Surrogate-model predictions for materials that may not exist (not simulated directly):

Within ML-HSE06, a carbon-on-arsenic substitution (C_As) in ordered GaAs0.875P0.125 in F-43m, #216 (remark: further charges may be stable) is found to have a transition level above valence band (0/-1) of 0.0 eV. S5 Sr2 Ti1 Zn1 in Cmc21, #36 was studied in ML-r²SCAN (remark: without LO-TO splitting), where its highest zone-center phonon frequency equals 380 cm⁻¹. Within ML-HSE06, Cr1 Ga3 In4 N8 in P-1, #2 is found to have an electronic permittivity of 6.6. Within ML-r²SCAN with hybrid band edges, the interface between a-Si0.6Al0.4O1.8 and SiGe3 (remark: a learned potential made the glass; this method failed a lab check) is found to have an electron barrier of 3.6 eV. As4 Co16 Cr3 Sr1 in Imma, #74 was studied in ML-r²SCAN, where its plasma frequency equals 2.1 eV. The (331) surface of Pr2Lu3Cd5Ag10 in Fm-3m was studied in ML-r²SCAN, where its adsorption energy of O by r2SCAN equals -2.6 eV. Nb/F-terminated diamond(110) was studied in ML-r²SCAN, where its interface energy equals -2.9 J/m². Within ML-r²SCAN, Ho2 In1 Mg2 Pd8 Zr3 in P4/mmm, #123 is found to have a formation energy of -0.8 eV per atom.